Read every value below as a machine-learned estimate of what the stated method would give, not as a calculation or measurement. Some random noise has been added.

[estimated DFT-HSE06] The binding energy (positive if they attract) (between neutral defects) for the Ba(Si)-Cl(i) complex in Si-I is 2.1 eV.
Our estimated DFT-HSE06 estimate of the binding energy of the complex for neutral pair from neutral constituents (positive if bound) for a vanadium substitutional paired with lithium at an interstitial site in Si is 1.43 eV.
The estimated DFT-HSE06 result for the binding energy (positive if they attract) (between neutral defects) of a pair made of Bi incorporated on the Si sublattice and Cr at an interstitial site (Bi_Si–Cr_i) in zincblende Si0.5Ge0.5 (ordered alloy) is -0.37 eV.
In the case of a pair made of a Zr interstitial defect and Nb at a substitutional site in germanium, the binding energy for neutral pair from neutral constituents (> 0 is attractive) from estimated DFT-HSE06 is 2.1 eV.
The estimated DFT-HSE06 data give the pair binding energy for neutral pair from neutral constituents (> 0 is attractive) for the complex formed by Cr at an interstitial site and Pt at an interstitial site in zinc-blende Si<sub>0.5</sub>Ge<sub>0.5</sub> (F-43m, an ordered alloy) as 1.41 eV.
